Within ML-r2SCAN+rVV10 with HSE06 band edges, Ga(010) on top of bixbyite-structured Sc2O3(110) is found to have an electron barrier of 2.06 eV.
a-HfSiOxNy (Hf:Si = 90:10, O:N = 64:36) was studied in ML-r2SCAN+rVV10 (remark: a learned potential made the glass), where its density equals 9.34 g/cm³.
A F_Se center in Lu2Hf2Mg4Se11 (F-43m) was studied in ML-r2SCAN with HSE06 band edges (remark: further charges may be stable), where its transition level above valence band (+1/0) equals 2.05 eV.
Within ML-r2SCAN meta-GGA, Rb2Nb3Te6 (Cmc2_1) is found to have a plasma frequency of 1.23 eV.
Within ML-r2SCAN meta-GGA, a-P0.37S0.63 (remark: a learned potential made the glass) is found to have a static dielectric constant of 6.81.
Y2CuGa (P4/mmm) was studied in ML-r2SCAN meta-GGA, where its formation energy equals -0.45 eV per atom.
Within ML-HSE06 + SOC, AlAs0.125Sb0.875/GaAs0.1875P0.8125 on GaAs(110) (remark: this method failed a lab check) is found to have an electron barrier from the first layer into the second of 0.42 eV.
Within ML-HSE06 with spin-orbit coupling where it matters, over all directions, LuZn2AgTe4 (Cmm2) (carriers: electrons) is found to have a mean electron effective mass of 0.40 electron masses.